Rough figures, taken from calculations and perturbed at random

1. β-Ga2O3, S at a site normally held by O directly beside H at an interstitial site: approximate HSE06 binding energy for all-neutral constituents 0.18 eV
2. polar orthorhombic HfO2, Ta occupying one Hf site paired with the Al_Hf substitutional defect at nearest-neighbour distance: approximate HSE06 (remark: the host may rearrange around Al_Hf(+1)) energy lowering upon pairing, Al_Hf(+1) + Ta_Hf(+1) → Al_Hf–Ta_Hf(+2) 0.03 eV
3. wurtzite GaN, As on N's site next to Ge on Ga's site: approximate HSE06 binding energy of the complex formed via As_N(0) + Ge_Ga(+1) → As_N–Ge_Ga(+1) -0.21 eV
4. monoclinic ZrO2, nearest-neighbor pair of a Ga_Zr substitution and C replacing an O atom: approximate HSE06 charge-neutral pair binding energy 3.49 eV
5. 4H-SiC, Al on Si's site next to interstitial O: approximate HSE06 complex binding energy with E_F at the conduction band's bottom -0.49 eV
6. quartz (SiO2) (P3221), C_Si-Cu_i complex: approximate HSE06 (remark: C_Si–Cu_i(-3) can rearrange into a lower defect; the host may rearrange around C_Si–Cu_i(-3); some electrons of C_Si–Cu_i(-3) may be the host's own; C_Si–Cu_i(-3) may not be converged; C_Si–Cu_i can rearrange into a lower defect; some electrons of C_Si(-2) may be the host's own; the host may rearrange around C_Si(-2); the host may rearrange around Cu_i(-1)) binding energy (attraction positive) for C_Si(-2) + Cu_i(-1) → C_Si–Cu_i(-3) 1.48 eV
7. InGaZnO4 (P2/m), N substituting for O paired with substitutional Zn on the Ga sublattice, an ordered alloy: approximate HSE06 (remark: the host may rearrange around N_O–Zn_Ga(+4); N_O–Zn_Ga(+4) may not be converged; N_O(+4) may not be converged) binding energy for N_O(+4) + Zn_Ga(0) → N_O–Zn_Ga(+4) 1.79 eV
8. zinc-blende GaAs, complex of Ga at a site normally held by As and O occupying one As site at nearest-neighbour separation: approximate HSE06 Fermi-level-dependent binding energy at mid-gap 1.09 eV
9. c-Si, Ge on Si's site next to Sb on Si's site: approximate HSE06 binding energy of the +1 complex 0.38 eV
10. HfZrO4 (Pc), vacancy left by a missing O atom adjacent to one Al atom in place of a host Zr atom, an ordered alloy: approximate HSE06 binding energy of the pair in charge state -1 0.3 eV
11. zincite (ZnO), Cl on O's site next to Cl on O's site: approximate HSE06 complex binding energy, Cl_O(+1) + Cl_O(+1) → Cl_O–Cl_O(+2) -0.46 eV
12. diamond-cubic Ge (Fd-3m), Al occupying one Ge site in the first coordination shell of the Bi_Ge substitutional defect: approximate HSE06 neutral complex dissociation energy 1.3 eV